compound  theory  remark  modulus of elasticity in tension [GPa]
a-La0.62Si0.38O0.898N0.528  ML-r²SCAN+rVV10  a learned potential made the glass  88
a-As35Te65  ML-r²SCAN+rVV10  a learned potential made the glass  19.3
amorphous As15Te76S9  ML-r²SCAN+rVV10  a learned potential made the glass  18.8
amorphous 87.6SiO2·12.4Ta2O5  ML-r²SCAN+rVV10  a learned potential made the glass  67
a-Pb10Ag10Te80  ML-r²SCAN+rVV10  a learned potential made the glass  24.4
a-Ti0.68Sc0.29Al0.03O1.271N0.38  ML-r²SCAN+rVV10  a learned potential made the glass  147
amorphous Sc34Ti34Hf32 oxide  ML-r²SCAN+rVV10  a learned potential made the glass  136
amorphous 73In2O3·27La2O3  ML-r²SCAN+rVV10  a learned potential made the glass  95
amorphous La97Zr3 oxide  ML-r²SCAN+rVV10  a learned potential made the glass  76
amorphous Ga40As26Ge11Se23  ML-r²SCAN+rVV10  a learned potential made the glass  58
a-Zr0.74Y0.26O1.269N0.401  ML-r²SCAN+rVV10  a learned potential made the glass  135
amorphous Ti47Ga29La24 oxide  ML-r²SCAN+rVV10  a learned potential made the glass  103
a-Si0.88B0.12O1.435N0.337  ML-r²SCAN+rVV10  a learned potential made the glass  85
a-Si0.56Zr0.44O1.455N0.364  ML-r²SCAN+rVV10  a learned potential made the glass  110
a-Si54B46 (mass density 1.993 g cm⁻³)  ML-r²SCAN+rVV10  a learned potential made the glass  111
amorphous Sn46W46Zn8 oxide  ML-r²SCAN+rVV10  a learned potential made the glass  67
amorphous 40.8B2O3-50.7SiO2-8.5GeO2 (mol%)  ML-r²SCAN+rVV10  a learned potential made the glass  34.7
amorphous Co57B35Lu4Fe4  ML-r²SCAN  a learned potential made the glass; the modulus is about 15% above a fully relaxed glass's  203
amorphous Ti44Nb35Ge21 oxide  ML-r²SCAN+rVV10  a learned potential made the glass  84
Co51Fe39Pb5P5 metallic glass  ML-r²SCAN  a learned potential made the glass; the modulus is about 15% above a fully relaxed glass's  134
amorphous Si71Zr15Ir14 oxide  ML-r²SCAN+rVV10  a learned potential made the glass  68
amorphous 28.9Al2O3-27.3P2O5-43.8GeO2 (mol%)  ML-r²SCAN+rVV10  a learned potential made the glass  66
a-O67H33 (mass density 2.789 g cm⁻³)  ML-r²SCAN+rVV10  a learned potential made the glass  277
amorphous Mo83Zr17 oxide  ML-r²SCAN+rVV10  a learned potential made the glass  46.7
amorphous Mg70Si19Ni11 oxynitride with 50% N  ML-r²SCAN+rVV10  a learned potential made the glass  137
a-Si5Sb7Se88  ML-r²SCAN+rVV10  a learned potential made the glass  12.7
a-Si0.89Sr0.11O0.632N0.838  ML-r²SCAN+rVV10  a learned potential made the glass  147
amorphous 55HfO2-36BaO-9TiO2 (mol%)  ML-r²SCAN+rVV10  a learned potential made the glass  79
a-Hf0.72Sr0.28O1.106N0.409  ML-r²SCAN+rVV10  a learned potential made the glass  112
amorphous Ge7Si7Te86  ML-r²SCAN+rVV10  a learned potential made the glass  18.5
amorphous 80HfO2·20TiO2  ML-r²SCAN+rVV10  a learned potential made the glass  146
amorphous 76.5SnO2·14.2In2O3·9.3Ga2O3  ML-r²SCAN+rVV10  a learned potential made the glass  125